In place of calculations or measurements, all entries below give a machine-learned model's estimate of what the named method would yield. Some random noise has been added.

Based on estimated r2SCAN, the dopant segregation energy for substitutional Be on the Si site at the interface of LaSn3 on Si(110) (remark: an idealized interface) is estimated at -2.18 eV.
[estimated r2SCAN] The dopant segregation energy (best interface site relative to the semiconductor interior, negative if the interface is preferred) for interstitial Mn at the boundary between Si(110) and a film of LaGa2 (relaxed from COD 8101139) (remark: an idealized interface) is -1.7 eV.
The predicted segregation energy (negative when the best interface site is more stable than a site inside the semiconductor) for one Zn atom in an interstitial position at the junction of Zr2Cu and Si(111) (remark: an idealized interface), using estimated r2SCAN, is about -1.64 eV.
For P substituting for Si at the interface of SiGe(001) with an overlayer of Hf2Si (remark: an idealized interface), we find the estimated r2SCAN best-site segregation energy (interface minus semiconductor interior) to be -1.66 eV.
Note on substitutional Sn at the interface that SiGe(001) forms with ScSi (CrB type) (remark: an idealized interface): segregation energy (energy change on moving the dopant from inside the semiconductor to its most stable interface site) with estimated r2SCAN is 0.0 eV.
For Ga substituting for Ge at the interface of Zr on Ge(111) (remark: an idealized interface), estimated r2SCAN gives the interfacial segregation energy (energy at the preferred interface site, taking the semiconductor interior as zero) as -0.84 eV.
In the case of interstitial Zn at the plane of contact between amorphous HfO2 and Si3Ge(001) (remark: an idealized interface; a learned potential made the glass), the interfacial segregation energy (energy at the preferred interface site, taking the semiconductor interior as zero) from estimated r2SCAN is -2.1 eV.
The estimated r2SCAN result for the dopant segregation energy of the N_Si substitutional defect at the buried interface of Yb (fcc)-covered Si(111) (remark: an idealized interface) is -1.02 eV.
The estimated r2SCAN data give the interfacial segregation energy (energy at the preferred interface site, taking the semiconductor interior as zero) for Sb occupying one Si site at the ZrGe2/Si(001) interface (remark: an idealized interface) as -0.83 eV.
In estimated r2SCAN, the interface segregation energy (referenced to the dopant inside the semiconductor, negative if the best interface site attracts it) associated with interstitial Cl in the interfacial region of ZrGe/Si(001) (remark: an idealized interface) is about -3.9 eV.
The estimated r2SCAN data give the segregation energy (negative when the best interface site is more stable than a site inside the semiconductor) for Cl at an interstitial site at the interface between VRh and Si(001) (remark: an idealized interface) as -2.5 eV.
Within estimated r2SCAN, the interface segregation energy for the As-on-Ge substitution at the plane of contact between TaNi2 (relaxed from COD 1522278) and Ge(111) (remark: an idealized interface) comes to -0.68 eV.
The predicted segregation energy (negative when the best interface site is more stable than a site inside the semiconductor) for Sb at a site normally held by Si in the interfacial region of CoSi2/Si(111) (remark: an idealized interface), using estimated r2SCAN, is -0.4 eV.
What does estimated r2SCAN give for the best-site segregation energy (interface minus semiconductor interior) of the O interstitial at the Ca (fcc)/Si(110) interface (remark: an idealized interface)? -3.0 eV.
Here the segregation energy (energy change on moving the dopant from inside the semiconductor to its most stable interface site) for the TiGe2/SiGe(001) heterointerface hosting one O atom in an interstitial position (remark: an idealized interface) is given by estimated r2SCAN as -1.86 eV.
With exchange and correlation described by estimated r2SCAN, the segregation energy per dopant atom for substitutional C at the boundary between Si(111) and a film of Ca2N (remark: an idealized interface) is about -0.42 eV.
Based on estimated r2SCAN, the segregation energy (best interface site versus semiconductor bulk, negative values favour pile-up) for the Hf5Si3/Ge(110) interface with Pd at an interstitial site (remark: an idealized interface) is estimated at -2.16 eV.
